Estimates for ideal, clean interfaces

Within ML-estimated r2SCAN+rVV10, the ZnSe (111)A/Ba₂PCl (0001) interface is found to have a work of separation of 0.6 J/m². Within ML-estimated r2SCAN+rVV10, Fm-3m AcH2(110) on I4/mmm WSi2(001) is found to have a work of separation of 1.7 J/m². P63/mmc Ho(10-10) on Fmmm Cs2P3(001) was studied in ML-estimated r2SCAN+rVV10 (remark: this method failed a lab check: work of separation), where its work of separation equals 0.5 J/m². Within ML-estimated r2SCAN+rVV10, the ScPd₃ (100)/SrO (100) interface (remark: this method failed a lab check: work of separation) is found to have a work of separation of 1.1 J/m². Within ML-estimated r2SCAN+rVV10, P63/mmc Ti2GaN(0001) on P63/mmc Sm(0001) is found to have a work of separation of 3.1 J/m². Within ML-estimated r2SCAN+rVV10, the Pt₆Si₅ (001)/Rh (111) interface is found to have a work of separation of 4.7 J/m². the Cu (110)/Pt₂B (101̄0) interface was studied in ML-estimated r2SCAN+rVV10, where its work of separation equals 3.1 J/m². the NiAl (110)/SrGa₄O₇ (110) interface was studied in ML-estimated r2SCAN+rVV10 (remark: this method failed a lab check: work of separation), where its work of separation equals 1.8 J/m². Within ML-estimated r2SCAN+rVV10, the Mo₅Si₃ (110)/LiPd (0001) interface is found to have a work of separation of 3.7 J/m². the Ta₂Se (001)/HfGeO₄ (001) interface was studied in ML-estimated r2SCAN+rVV10 (remark: this method failed a lab check: work of separation), where its work of separation equals 0.5 J/m². the WN (101̄0)/Ta (110) interface was studied in ML-estimated r2SCAN+rVV10, where its work of separation equals 4.4 J/m². the LaZn₅ (0001)/TiAl₃ (101) interface was studied in ML-estimated r2SCAN+rVV10, where its work of separation equals 3 J/m².